Estimates, from a fitted model

For each compound: ML-estimated optical refractive index; ML-estimated nanoindentation hardness [GPa]; ML-estimated highest zone-center phonon frequency [cm⁻¹]
Cl6 Os1 Rb2 | 1.80, 1.07, 350
Ni2 O12 Rb2 S3 | 1.61, 4.35, 1200
Nd0.36Dy0.64TbO3 | 2.03, 8.0, 630
Br0.4Cl2.6I (P-1, #2) | 2.14, 0.76, 350
In1 K1 O6 Ti2 | 2.16, 7.2, 820
Ba2H4MgO10P2 | 1.66, 3.42, 2500
Br6 Cs2 Ge1 | 1.89, 0.84, 240
Sr3Ga2Ge3O12 | 1.80, 10.2, 850
In1 K1 O6 Si2 | 1.67, 7.3, 1100
Cd2 K2 O12 W3 | 1.81, 3.59, 990
Ba3 N2 | 2.97, 2.31, 440
Ag1 N1 O1 Si1 | 2.05, 7.5, 1100
B1 F2 K1 O3 Sn2 | 1.83, 2.88, 1200
Ce9 O28 Si1 Zr4 | 2.32, 9.2, 690
La1 O3 Tb1 | 2.08, 6.7, 590
ErSeI | 2.34, 1.48, 200
LiLaGeS4 | 2.35, 2.74, 450
CsO3 (P21/c) | 1.56, 1.07, 1200
Zn2.2Ca0.8N2 | 2.61, 7.6, 530
Mo1 Na1 O4 Rb1 | 1.65, 2.11, 910
KBC2N2 | 1.58, 2.42, 2400
Ca0.38Sr0.31Ba0.3007Ag0.0093F2 | 1.42, 2.08, 390
Cd1 I1 Sb1 Se2 | 3.36, 0.80, 210
Rb2Cd2Se3O12 | 1.65, 2.25, 940